Surrogate-model predictions

[ML-HSE06] 4H-SiC, nearest-neighbour pair of one As atom in place of a host Si atom and a single S atom replacing C: binding energy associated with As_Si(+1) + S_C(0) → As_Si–S_C(+1) = 1.05 eV
[ML-estimated HSE06] monoclinic HfO2 (P21/c), N_i-N_i pair: fixed-charge binding energy (q = -2) = 0.64 eV
[ML-predicted HSE06] α-Al2O3, Sn on Al's site next to interstitial Be: binding energy evaluated at mid-gap = -0.87 eV
[ML-HSE06] wurtzite GaN, Sn on Ga's site next to interstitial Be: pair binding energy for a Fermi level at the conduction band's bottom = 0.06 eV
[ML-estimated HSE06] silicon, Mg occupying one Si site adjacent to the Mn interstitial: binding energy with the Fermi level at the conduction band's bottom = 1.35 eV
[surrogate HSE06] m-ZrO2, complex of an extra Cu atom between lattice sites and the Ni interstitial at nearest-neighbour separation: binding energy of the +2 complex = 0.11 eV